# Surrogate-model predictions for possibly hypothetical materials (not first-principles results)

[ML-r²SCAN] Li2MnSiO4 (lithium manganese silicate) (space group Pc) (remark: without LO-TO splitting): ω_max(Γ) = 920 cm-1
[ML-r2SCAN+rVV10] Sr4AuNi (space group P4/mmm): ħω_p = 2.8 eV
[ML-r²SCAN] amorphous Al0.64La0.36O1.5 (remark: a learned potential made the glass): static k value = 15
[ML-HSE] amorphous Al2O3-Ta2O5-SiO2 (31.9 mol% SiO2 and 21.8 mol% Ta2O5, balance Al2O3) (remark: a learned potential made the glass): estimated band gap including tail states = 5.0 eV